Estimates from a network trained on simulations

Calculations on MnO6Pr2Rh (space group P-3m1) with ML-r²SCAN+U yield a product of bulk resistivity and mean free path (ρ0λ) along the optimal axis of 57.9 ×10⁻¹⁶ Ω m².
Calculations on La3O24Sm5Tb4Ti3 (space group I212121) with ML-r²SCAN and HSE06 yield an absolute hydrostatic piezoelectric constant dh of 0.29 pC/N.
With ML-r²SCAN, against HSE06's band edges, we obtain for P at the Te position in indium(III) telluride (space group P21/m) an energy separation between the deepest defect level and the nearest band edge of 0.314 eV.
With ML-r²SCAN+rVV10, we obtain for cubic Rb2PtCl6(110)/rhombohedral CsGeI3(11-20) an interface dipole of 0.21 eV.
With ML-DFT-r2SCAN, we obtain for Co4Ni7Rh (space group P-1) an electron spin polarisation at εF of -65 %.
Calculations on Ba8CoMg7Sc7Sr (space group P4/nmm) with ML-r²SCAN+rVV10 yield a ρ·λ of 37.6 ×10⁻¹⁶ Ω m².
With ML-r²SCAN+rVV10, we obtain for glassy Bi2O3-Al2O3-B2O3 (29 mol% Al2O3 and 7 mol% B2O3, balance Bi2O3) (remark: a learned potential made the glass) a mean bond distance of 2.118 Å.
With ML-r²SCAN+rVV10 and r²SCAN, we obtain for SrAg2SiSe3S (space group P1) a square of the largest thickness-shear coupling factor k of 2.8 %.
With ML-DFT-r2SCAN, we obtain for Ag6Ga6Sr (space group Immm) an absorptance averaged over the solar spectrum in the opaque limit of 23.9 %.
Calculations on Ca2LuMg5P6 (space group Cmcm) with ML-r²SCAN+rVV10 yield a real permittivity ε′ at 633 nm of 7.1.
With ML-r²SCAN+rVV10, we obtain for Nb5Te8 (space group P312) a crystal density of 7.35 g cm⁻³.
With ML-DFT-HSE06, we obtain for CaZrF6 (space group P-4) a sub-gap reflectivity R of 0.0366.
With ML-r²SCAN+rVV10, we obtain for germanium disulfide (space group P21/c) (at 300 K) a phonon thermal diffusivity of 0.89 mm²/s.
Calculations on O6PdPt2Sr (space group Cmmm) with ML-r²SCAN with spin–orbit coupling yield a k-linear conduction-band spin-splitting coefficient of 0.0000 eV Å.
Calculations on F24Mg4Mn3PbRb2 (space group P-1) (at 300 K) with ML-DFT-r2SCAN yield a coherence contribution to lattice thermal conductivity in percent of 34.5.
With ML-r²SCAN+rVV10, we obtain for AgIn3Se7Si (space group P63) a highest zone-centre LO frequency of 453 cm-1.